Predictions of a model fitted to DFT for materials that may not exist.

With ML-r2SCAN+rVV10, we obtain for a film of LiC (011) [Immm] on MgB9N (0001) [R-3m] (remark: this method failed a lab check) a work of separation of 1.37 J/m².
Calculations on a film of Pd2Ge (10-10) [P-62m] on CaHI (001) [P4/nmm] with ML-r2SCAN+rVV10 (remark: this method failed a lab check) yield a work of separation of 0.41 J/m².